Approximate values: calculated results with some random noise added.

For F-43m ZnTe(110) on I-42d CdSnP2(101), the approximate r²SCAN+rVV10 with HSE06 band edges conduction band step from CdSnP$_{2}$ to ZnTe is 0.0 eV.
The approximate r²SCAN+rVV10 with HSE06 band edges value of the conduction band step from La$_{2}$SiO$_{5}$ to Ag$_{2}$BaSnS$_{4}$ for I222 Ag2BaSnS4(001) on P21/c La2SiO5(100) is about -2.58 eV.
The predicted conduction band step from AlP to CaS for Fm-3m CaS(100) on F-43m AlP(110), using approximate r²SCAN+rVV10 with HSE06 band edges, is about 0.83 eV.
As for P63/mmc YCuO2(10-10) on P63mc InN(10-10), the conduction band step from InN to YCuO$_{2}$ with approximate r²SCAN+rVV10 with HSE06 band edges comes out at about 2.9 eV.
The approximate r²SCAN+rVV10 with HSE06 band edges prediction for the conduction band step from GaN to CaCN$_{2}$ of R-3m CaCN2(01-12) on F-43m GaN(110) is about 1.0 eV.
The approximate r²SCAN+rVV10 with HSE06 band edges number for the conduction band step from SiS$_{2}$ to Cu$_{2}$CdSnTe$_{4}$ of I-42m Cu2CdSnTe4(001) on Ibam SiS2(010) is about -0.72 eV.
The approximate r²SCAN+rVV10 with HSE06 band edges result for the conduction band step from YTaO$_{4}$ to AlGa$_{3}$N$_{4}$ of an AlGa$_{3}$N$_{4}$(010) (Cm) [wurtzite (11-20)]/YTaO$_{4}$(001) (P2/c) stack is about -0.04 eV.
The value we adopt for the approximate r²SCAN+rVV10 with HSE06 band edges conduction band step from CaCl$_{2}$ to MoS$_{2}$ of P63/mmc MoS2(0001) on Pnnm CaCl2(100) is -2.7 eV.
The conduction band step from Bi$_{2}$Te$_{3}$ to GeSe for a GeSe(100) (Pnma)/Bi$_{2}$Te$_{3}$(0001) (R$\bar{3}$m) stack, according to approximate r²SCAN+rVV10 with HSE06 band edges, is about 1.6 eV.
The approximate r²SCAN+rVV10 with HSE06 band edges functional places the conduction band step from Bi$_{4}$O$_{7}$ to La$_{2}$SiO$_{5}$ for a La$_{2}$SiO$_{5}$(100) (P2$_{1}$/c)/Bi$_{4}$O$_{7}$(010) (P$\bar{1}$) stack at 3.49 eV.
If approximate r²SCAN+rVV10 with HSE06 band edges is used for a SnS$_{2}$(0001) (P$\bar{3}$m1)/ZnS(111)A (F$\bar{4}$3m) stack, the resulting conduction band step from ZnS to SnS$_{2}$ is -2.52 eV.
What does approximate r²SCAN+rVV10 with HSE06 band edges give for the conduction band step from ScTaO$_{4}$ to GaSb of a GaSb(110) (F$\bar{4}$3m)/ScTaO$_{4}$(110) (P2/c) stack? -0.6 eV.
If you need the conduction band step from InGaSb$_{2}$ to SrSnO$_{3}$ for a SrSnO$_{3}$(001) (Pnma)/InGaSb$_{2}$(100) (P$\bar{4}$m2) [zincblende (110)] stack, approximate r²SCAN+rVV10 with HSE06 band edges gives 0.3 eV.
For a TmN(100) (Fm$\bar{3}$m)/Lu$_{2}$O$_{3}$(100) (Ia$\bar{3}$) stack (remark: 4f levels left out), the approximate r²SCAN+rVV10 with HSE06 band edges conduction band step from Lu$_{2}$O$_{3}$ to TmN is about -2.18 eV.
Property: conduction band step from AlInAs$_{2}$ to WSe$_{2}$; system: a WSe$_{2}$(0001) (P6$_{3}$/mmc)/AlInAs$_{2}$(112) (P$\bar{4}$m2) [zincblende (110)] stack; approximate r²SCAN+rVV10 with HSE06 band edges value: 0.30 eV.
